Estimates for ideal, clean interfaces

Formula & Functional & Remark & Work of separation [J/m²] \\
\hline
F-43m AlAs(110) on Pnma SrHfO3(010) & ML-estimated r2SCAN+rVV10 & - & 1.4 \\
Fm-3m LuN(100) covered by Fm-3m Li$_{2}$Te(110) & ML-estimated r2SCAN+rVV10 & - & 0.6 \\
Cu3Au(111) on B-ended MgB2(10−14) (aluminium diboride structure) & ML-estimated r2SCAN+rVV10 & this method has passed no lab check, and failed one on pairs that react & 2.5 \\
Fe(110) deposited on MgAl$_{2}$O$_{4}$(001) & ML-estimated r2SCAN+rVV10 & this method failed a lab check: a work of adhesion's change between two substrates & 1.1 \\
F-43m TiPtGe(110) covered by Pm-3m BaMoO$_{3}$(100) & ML-estimated r2SCAN+rVV10 & this method failed a lab check: work of separation & 2.3 \\
R-3m PtCoO$_{2}$(0001) covered by Fm-3m DyH$_{2}$(111) & ML-estimated r2SCAN+rVV10 & - & 5 \\
Pm-3m TmIn$_{3}$(100) covered by P6/mmm LaZn$_{5}$(0001) & ML-estimated r2SCAN+rVV10 & - & 2.1 \\
Ni(111) deposited on B-ended Mo$_{2}$B(001) & ML-estimated r2SCAN+rVV10 & this method has passed no lab check, and failed one on pairs that react & 4.7 \\